formula; symmetry; system; method; result
Os(0001) on SnO2(110) (rutile structure); -; -; ML-r2SCAN+rVV10 with HSE06 band edges; electron barrier 0.09 eV
IrO2(110)/ML MoSi2N4 junction; -; -; ML-r2SCAN+rVV10; unrelaxed work of separation 0.51 J/m²
TmCoC2; Amm2, no. 38; neutral Tm vacancy defect (v(Tm)), Tm-rich; ML-DFT (r2SCAN); defect formation energy 5.03 eV
OsP2(101) on a ScAlN2(010) [wurtzite (10-10)] substrate; -; -; ML-r2SCAN+rVV10 with HSE06 band edges; valence offset (film less substrate) 1.93 eV